These calculated values have been blurred a little, so none is exact.

Using approximate DFT-HSE06, we find that the binding energy Eb (> 0 is attractive) for neutral pair from neutral constituents for the W-Hf pair (W_In–Hf_In) in bixbyite In2O3 (Ia-3) is -0.94 eV.
[approximate r2SCAN+rVV10] The unrelaxed W_sep for monolayer BiOI on Bi(01-12) is 0.41 J m-2.
In the case of v_Ti-mediated Y_Ti diffusion in anatase TiO2 (5- charge state) (remark: The guest and the vacancy have formal charges of one sign, so they may repel, and be kept together only by the definition), the [0 1 0] migration barrier from approximate DFT-r2SCAN is about 2.4 eV.
Question: For the Na interstitial at the interface between the Ge layer and the underlying Si0.25Ge0.75(001) (areal density 1.59 × 10¹⁴ cm⁻²) (remark: the alloy is an ordered stand-in), what is the segregation energy E_seg from the Si0.25Ge0.75 interior in approximate DFT-r2SCAN? Answer: about 0.03 eV.
Q: What is the approximate DFT-r2SCAN segregation energy E_seg from the Si0.75Ge0.25 interior for substitutional Tl on Ge or Si sites at the Si/Si0.75Ge0.25(001) heterointerface (areal density 0.83 × 10¹⁴ cm⁻²) (remark: the alloy is an ordered stand-in)? A: 0.1 eV.
As for v_Ru-mediated Ag_Ru diffusion in Ru, the energy required to form a vacancy with approximate DFT-r2SCAN comes out at about 2.49 eV.
As for tin substituted for germanium or silicon at the interface of Si0.75Ge0.25 grown on Si(110) (areal density 1.19 × 10¹⁴ cm⁻²) (remark: the alloy is an ordered stand-in), the E_seg (from bulk Si) with approximate DFT-r2SCAN comes out at -0.01 eV.
The approximate DFT-HSE06 data give the transition level ε(-1/-2) measured from the VBM for the vacancy-Ge pair (v_Si–Ge_Si) in 4H-SiC (remark: Ge_Si–v_Si can rearrange into a lower defect) as about 2.7 eV.
Approximate DFT-r2SCAN | migration of the Pt interstitial in MgO (2+ charge state) | barrier to long-range migration in three dimensions | about 0.7 eV
The value we adopt for the approximate r2SCAN+rVV10 with HSE06 band edges ΔEc (InNbO4 relative to BaWO4) of InNbO4(010) [P2/c] on top of BaWO4(101) [I41/a] is -1.21 eV.
As for Al0.25Ga0.75As on GaAs(001) with H incorporated interstitially at the interface (areal density 1.56 × 10¹⁴ cm⁻²), the interstitial site energy in the bulk-like region of Al0.25Ga0.75As, referenced to the main interfacial site with approximate DFT-HSE06 comes out at 0.0 eV.
Here the unrelaxed W_sep for 1L-GeSe/W(110) (remark: the sheet didn't stay whole) is given by approximate r2SCAN+rVV10 as 3.11 J m-2.
[approximate r2SCAN+rVV10] The ideal work of separation (W_sep) for Pm-3m CsPbCl3(110) on Pm-3m RbHgF3(110) is 0.0 J m-2.
The GB segregation free energy that approximate DFT-r2SCAN assigns to Be dissolved in Ti at 500 K is about -0.21 eV.
